Estimated by a model fitted to DFT

{"formula": "film of Ag(111) on CuInS2(110)", "xc": "surrogate r²SCAN+rVV10", "remark": "this method failed a lab check: work of separation", "work of separation [J/m²]": 1.07}
{"formula": "I4/mcm Ta2Si(101) on P42/mnm MoO2(100)", "xc": "surrogate r²SCAN+rVV10", "work of separation [J/m²]": 2.49}
{"formula": "film of Ti(10-10) on LuMg(111)", "xc": "surrogate r²SCAN+rVV10", "work of separation [J/m²]": 3.14}
{"formula": "P42/mnm MgF2(110) on R-3m RbLuO2(0001)", "xc": "surrogate r²SCAN+rVV10", "work of separation [J/m²]": 0.26}